Within an ML model of a learned potential, amorphous silicon aluminum oxynitride (Al/(Si+Al) = 0.32, N/(N+O) = 0.21) is found to have a mass per unit volume of 2.58 g/cc.
Within an ML model of a learned potential, amorphous Ga0.12Ge0.15Te0.73 is found to have a mass per unit volume of 5.34 g/cc.
amorphous silicon tantalum yttrium oxynitride (Ta/(Si+Ta+Y) = 0.12, Y/(Si+Ta+Y) = 0.08, N/(N+O) = 0.3) was studied in an ML model of a learned potential, where its mass per unit volume equals 3.48 g/cc.
Within an ML model of a learned potential, amorphous Ga0.15Ge0.18Sb0.21Te0.41Se0.05 is found to have a mass per unit volume of 5.50 g/cc.
Within an ML model of a learned potential, amorphous aluminum silicon oxynitride (Si/(Al+Si) = 0.5, N/(N+O) = 0.27) is found to have a mass per unit volume of 2.75 g/cc.
Within an ML model of a learned potential, amorphous La46Mg39As15 oxide is found to have a mass per unit volume of 4.98 g/cc.
amorphous Si0.72Ta0.28O2.14 was studied in an ML model of a learned potential, where its mass per unit volume equals 3.54 g/cc.
Within an ML model of a learned potential, amorphous silicon strontium titanium oxynitride (Sr/(Si+Sr+Ti) = 0.42, Ti/(Si+Sr+Ti) = 0.06, N/(N+O) = 0.14) is found to have a mass per unit volume of 3.49 g/cc.